ML-r2SCAN+rVV10 gives a film of α-W(110) on AlB2-type YbSi2(11-21) (remark: this method failed a lab check) a work of separation W_sep of 3.68 J/m².

ML-r2SCAN+rVV10 gives a film of orthorhombic Cu3Ge(100) on orthorhombic ScAlN2(110) [wurtzite (10-10)] (remark: this method failed a lab check) a work of separation W_sep of 1.72 J/m².

ML-r2SCAN+rVV10 predicts that a film of hexagonal MoSe2(0001) on orthorhombic GeAsSe(001) (remark: this method failed a lab check) has a work of separation W_sep of 0.28 J/m².

ML-r2SCAN+rVV10 predicts that a film of hexagonal AcCl3(10-10) on α-W(110) (remark: this method failed a lab check) has a work of separation W_sep of 0.81 J/m².

ML-r2SCAN+rVV10 predicts that a film of α2-Ti3Al(10-10) on scheelite-type SrZnF4(001) (remark: this method failed a lab check) has a work of separation W_sep of 2.11 J/m².

ML-r2SCAN+rVV10 predicts that a film of rhombohedral NaTmS2(10-14) on cubic KHgF3(100), fit 2 (remark: this method failed a lab check) has a work of separation W_sep of 1.67 J/m².

ML-r2SCAN+rVV10 predicts that Fm-3m Ir(100) on R-3m Ba3P2O8(0001) (remark: this method failed a lab check) has a work of separation W_sep of 0.59 J/m².

ML-r2SCAN+rVV10 predicts that a film of fcc Au(111) on hexagonal Zr5Al3C(10-10) (remark: this method failed a lab check) has a work of separation W_sep of 3.31 J/m².

ML-r2SCAN+rVV10 gives a film of orthorhombic Pd7Se4(010) on fcc Cu(111) (remark: this method failed a lab check) a work of separation W_sep of 2.40 J/m².

ML-r2SCAN+rVV10 predicts that a film of hexagonal Mg(0001) on CsCl-type NdCd(110) (remark: this method failed a lab check) has a work of separation W_sep of 1.51 J/m².

ML-r2SCAN+rVV10 predicts that a film of monoclinic AlGa3N4(010) [wurtzite (11-20)] on rhombohedral B6P(01-12) (remark: this method failed a lab check) has a work of separation W_sep of 3.91 J/m².

ML-r2SCAN+rVV10 predicts that a film of cubic Lu2Ti2O7(110) on cubic GaP(110) (remark: this method failed a lab check) has a work of separation W_sep of 0.64 J/m².

ML-r2SCAN+rVV10 gives a film of rhombohedral NaErS2(10-14) on cubic C(100) (remark: this method failed a lab check) a work of separation W_sep of 1.26 J/m².

ML-r2SCAN+rVV10 predicts that a film of hexagonal NbN(10-10) on orthorhombic Sr3P4(010) (remark: this method failed a lab check) has a work of separation W_sep of 0.99 J/m².

ML-r2SCAN+rVV10 predicts that a film of hexagonal K3P(0001) on tetragonal MgF2(101), fit 4 (remark: this method failed a lab check) has a work of separation W_sep of 0.29 J/m².

ML-r2SCAN+rVV10 predicts that a film of D03 Fe3Si(111) on hcp Tl(0001), fit 4 (remark: this method failed a lab check) has a work of separation W_sep of 2.12 J/m².

ML-r2SCAN+rVV10 gives a film of C-type Lu2O3(110) on tetragonal Ga2AsP(100) [zincblende (110)] (remark: this method failed a lab check) a work of separation W_sep of 1.13 J/m².

ML-r2SCAN+rVV10 predicts that a film of orthorhombic Mo2C(101) on M'-GdTaO4(11-1) (remark: this method failed a lab check) has a work of separation W_sep of 1.81 J/m².

ML-r2SCAN+rVV10 gives a film of monoclinic MoO2(100) on zinc-blende LiCl(110) (remark: this method failed a lab check) a work of separation W_sep of 0.71 J/m².

ML-r2SCAN+rVV10 gives a film of delafossite PtCoO2(0001) on cubic Sc3InN(100) (remark: this method failed a lab check) a work of separation W_sep of 5.92 J/m².

ML-r2SCAN+rVV10 predicts that Pnma IrSi(011) on Fm-3m Pt(111) (remark: this method failed a lab check) has a work of separation W_sep of 3.85 J/m².

ML-r2SCAN+rVV10 gives a film of hexagonal AlN(10-10) on cubic Pd3Sn(100) (remark: this method failed a lab check) a work of separation W_sep of 2.62 J/m².

ML-r2SCAN+rVV10 gives a film of cubic GaSb(110) on half-Heusler VFeSb(110) (remark: this method failed a lab check) a work of separation W_sep of 2.35 J/m².

ML-r2SCAN+rVV10 gives a film of orthorhombic perovskite NaMgF3(010) on tetragonal Ba2SnO4(001) (remark: this method failed a lab check) a work of separation W_sep of 1.52 J/m².